If I recall correctly, orthorhombic U2Al (Pnma) has an ML-estimated formation enthalpy of -0.21 eV/atom. The room-temperature ML-estimated volume per atom of SrTh(AlO3)2 is 11.6 Å^3.